Estimates for ideal, clean interfaces

ML-r2SCAN+rVV10 predicts that the NbIr3 (110)/Hf5Te4 (100) interface has a work of separation of 3.86 J/m².
ML-r2SCAN+rVV10 predicts that the NdCd (100)/Ti8C5 (01-12) interface has a work of separation of 2.22 J/m².
ML-r2SCAN+rVV10 predicts that the magnesium selenide (100)/tin telluride (100) interface has a work of separation of 0.34 J/m².
ML-r2SCAN+rVV10 gives P63/mmc Nd(0001) on Fm-3m TbTe(100) a work of separation of 1.45 J/m².
ML-r2SCAN+rVV10 predicts that the lanthanum tantalate (001)/potassium bismuthide (0001) interface has a work of separation of 0.8 J/m².
ML-r2SCAN+rVV10 predicts that I41/amd Sn(110) on Fm-3m Li3Sb(111) (remark: this method failed a lab check: work of separation) has a work of separation of 0.69 J/m².
ML-r2SCAN+rVV10 predicts that the YAg (100)/cadmium diphosphide (100) interface (remark: this method failed a lab check: work of separation) has a work of separation of 1.95 J/m².
ML-r2SCAN+rVV10 predicts that Pm-3m BaMoO3(110) on F-43m NbFeSb(100) (remark: this method failed a lab check: work of separation) has a work of separation of 1.94 J/m².
ML-r2SCAN+rVV10 gives the discandium carbide (01-11)/silicon ditelluride (0001) interface a work of separation of 1.8 J/m².
ML-r2SCAN+rVV10 gives the CaAg (111)/niobium-germanium (110) interface a work of separation of 2.11 J/m².
ML-r2SCAN+rVV10 predicts that the niobium-tin (111)/ScRh3 (100) interface has a work of separation of 5.01 J/m².
ML-r2SCAN+rVV10 predicts that the V3B2 (201)/molybdenum disilicide (001) interface has a work of separation of 4.03 J/m².
ML-r2SCAN+rVV10 predicts that the tantalum diboride (0001)/CuAu (101) interface has a work of separation of 4.06 J/m².
ML-r2SCAN+rVV10 predicts that Mo-ended strontium molybdate(IV) (001) with a chromium (110) overlayer (remark: this method has passed no lab check, and failed one on pairs that react) has a work of separation of 2.94 J/m².
ML-r2SCAN+rVV10 gives the Ta3Al2C (110)/LaMg (110) interface a work of separation of 2.79 J/m².
ML-r2SCAN+rVV10 gives barium tungstate (001) with a titanium (0001) overlayer (remark: this method failed a lab check: a work of adhesion's change between two substrates) a work of separation of 2.08 J/m².